Estimates from a network trained on simulations for possibly hypothetical materials:

Within ML-DFT (r2SCAN), V8Te6Ir3RhSe18 in I4mm is found to have a predicted band gap of 0.0 eV.

Within ML-DFT (r2SCAN), O-terminated diamond(100) contacted by MoB is found to have an interface energy of -0.9 J/m².